These notes report only estimates from a machine-learned model of what the named methods would give, not calculations or measurements. Some random noise has been added.

ML-estimated r2SCAN dopant segregation energy (best interface site relative to the semiconductor interior, negative if the interface is preferred) for Mn at an interstitial site sitting between the Hf₅Ga₃ film and the SiGe(110) surface (remark: an idealized interface): -3.20 eV.
[ML-estimated r2SCAN] The relaxed separation work (lower of the values for leaving the impurity on the film or on the substrate) for an overlayer of Ru(0001) on B-ended VB₂(0001) with 9.3e14 atoms/cm² of C at the buried interface (remark: not checked against measurements) is 3.2 J m⁻².
The E_b (neutral pair from neutral constituents, positive = bound) obtained with ML-estimated HSE06 for substitutional zirconium paired with substitutional nickel in Si-I is 1.94 eV.
According to ML-estimated HSE06, the binding energy (positive if they attract) (between neutral defects) for the Mn(Ge)–Va(Si) complex in zincblende Si0.5Ge0.5 (ordered alloy phase) equals 1.59 eV.
Property: dopant segregation energy (positive if the dopant prefers the semiconductor interior to every interface site); system: an interstitial Pd atom placed at the ZrGe₂-on-Si(001) interface (remark: an idealized interface); ML-estimated r2SCAN value: about -1.4 eV.
Within ML-estimated r²SCAN+rVV10, the work of separation for the TiN(001)/V₂C(110) interface after the addition of 1.4e15 atoms/cm² of Mg (remark: this method has passed no lab check, and failed one on pairs that react) comes to 1.8 J m⁻².
The ML-estimated HSE06 functional places the complex binding energy for neutral defects (energy released on pairing) for substitutional F paired with a Li interstitial defect in silicon-I at 1.8 eV.
Note that the ML-estimated HSE06 binding energy E$_{b}$ (energy cost of separating the pair) for neutral defects for B$_{\mathrm{Sr}}$–H$_{\mathrm{O}}$ in tetragonal SrTiO$_{3}$ (I4/mcm) is 0.5 eV.
